Within ML-r2SCAN+U, Sr3Li3Fe2RhF9 (I4/mmm) is found to have a magnetic polarization J of 0.007 T.

Within ML-r2SCAN shifted to the HSE06 gap, K3O8Rb (I4/mmm) is found to have a Δn(λ → ∞) of 0.084.

Ac$_4$Y$_3$ScAg$_8$Se$_{16}$ (P2$_1$) was studied in ML-r2SCAN+rVV10, where its m$_h$* (∥ c) equals 0.71 m_e.

Within ML-r2SCAN+rVV10, Pm-3m NiAl(111) on P-3m1 La2O2S(0001) is found to have an interface dipole potential of 1.79 eV.

Ba$_2$PdGeO$_6$ (Fm$\bar{3}$m) was studied in ML-r2SCAN+rVV10, where its volume per atom equals 12.5 Å3/atom.

the niobium rhodium germanide NbRhGe (I422) was studied in ML-DFT (r2SCAN), where its T$_{lum}$ (film thickness 10 nm) equals 16.6 %.

Ba$_2$MnTe$_2$O$_6$ (I4/mmm) (at T = 300 K) was studied in ML-r2SCAN+U, where its phonon thermal diffusivity D$_{ph}$ equals 1.03 mm²/s.

Nd$_2$Ge$_2$O$_7$ (Fd$\bar{3}$m) was studied in ML-DFT (r2SCAN) (remark: 4f moments left out), where its net magnetic moment μ equals 0.000 μ_B/atom.